Estimates, from a fitted model

Columns: ML-estimated volume per atom [Å³]; ML-estimated modulus of rigidity [GPa]; ML-estimated highest optical phonon frequency [cm⁻¹]; ML-estimated thermal conductivity [W m⁻¹ K⁻¹]; ML-estimated melting point T_m [kelvin]
NbSiAgS$_2$O$_9$ | 13.4 31.1 1200 1.56 942
Zn$_2$Ca$_3$Si$_3$O$_{12}$ | 12.3 46.5 1000 2.65 1720
Ag$_{0.228}$Na$_{0.912}$Mg$_{1.83}$Al$_{4.74}$Si$_{1.23}$O$_{12}$ | 11.5 57 1000 3.26 1695
CdSmKTe$_3$ | 35 12.8 170 0.83 1254
MgBPO5 | 10.4 62 1400 4.71 1413
V2S5 | 18.3 24.9 550 3.46 1072
orthorhombic ZnH$_8$Ru$_2$C$_3$O$_6$ [Pna2$_1$] | 10.3 13.7 3000 1.83 640
PdKLiF$_6$ | 13.7 15.7 620 1.54 749